Estimates, from a fitted model

Columns: ML-estimated band gap [eV]; ML-estimated energy of formation [eV/atom]
Na₂Sr₃Ge₂S₈, 3.3, -1.51
K(SnSe2)2, 1.6, -0.67
H₄Be₃S₅, 4.7, -0.67
Ca₂SeCl₂ (P-3m1, trigonal), 4.8, -2.58
Ca₂ZnO₂Cu₂Se₂, 2.3, -1.68
Cr₄Rb₃GeSb₅S₇, 0.8, -0.72
Ge₀.₁O₂Sn₀.₉, 3.8, -1.97
Ge₂H₁₈C₆S, 5.1, -0.08
ErSb₂₄O₄₁, 3.3, -1.57
TiS₂.₈₈Se₀.₁₂ (P2₁/m, monoclinic), 1.0, -1.22
In₀.₂₄Ga₀.₇₆Sb₀.₂₄As₀.₇₆ (F-43m, cubic), 0.74, -0.32
Sr3Sb7AsCl8O19, 3.5, -1.84
RbAsTe₂, 0.71, -0.50
YAgSe2, 1.9, -1.39
CsMn4TeO10, 1.6, -1.91
Lu₀.₇₆Ho₀.₂₄VS₄, 1.5, -1.39
Cs₂CuCl₃.₃₂Br₀.₆₈, 2.0, -1.66
SrGeN₂, 3.4, -0.79
La2SSe2, 2.2, -2.38
Pb₀.₉₈Sr₀.₀₂Se, 0.26, -0.53
Er₂NiRb₄Cl₁₂, 3.9, -2.26
CsSb₃PbS₆, 1.7, -0.51
Tb₀.₄Dy₀.₆Al₃Cl₁₂, 6.4, -2.02
Sn₂Sb₂SeS₄, 1.2, -0.40